formula & symmetry & system & functional & remark & result \\
\hline
hexagonal LaGa2(0001)/tetragonal K2PdCl4(001) interface & - & - & ML-r2SCAN+rVV10 & this method failed a lab check & work of interfacial separation 1.89 J/m^2 \\
YbIn2 & No. 194 & - & ML-r2SCAN meta-GGA & - & plasma frequency 2.27 eV \\
a-B2Ca2O5 gate dielectric on GaP & - & - & ML-r2SCAN with hybrid band edges & a learned potential made the glass; this method failed a lab check & conduction band offset of B2Ca2O5 with respect to GaP 2.08 eV \\
V & No. 166 & dilute As dopant & ML-r2SCAN+rVV10 & - & enthalpy of dissolution of the solute from its elemental form -1.56 eV \\
AlIn/a-SiO2 interface & - & - & ML-r2SCAN meta-GGA & a learned potential made the glass & W_sep (unrelaxed) 0.29 J/m^2 \\
W3V3Sc4 & No. 12 & - & ML-r2SCAN meta-GGA & - & shear modulus of elasticity 48.5 GPa \\
monolayer GaS on ZrC(100) & - & - & ML-r2SCAN+rVV10 & - & Wad (unrelaxed) 0.50 J/m^2 \\
TiIr contact to diamond(110) & - & - & ML-r2SCAN meta-GGA & - & interface energy per unit area 3.25 J/m^2 \\